# Predictions of a model fitted to DFT for possibly hypothetical materials (not calculations)

Within ML-r2SCAN+U and HSE06, Sr2(ZrO3)F2 (Pnma) is found to have an electronic polarisability of 11.4 Å³ per formula unit.
InTiTaO<sub>6</sub> (P4<sub>2</sub>nm) was studied in ML-HSE06 hybrid DFT, where its electronic polarisability equals 14.2 Å³ per formula unit.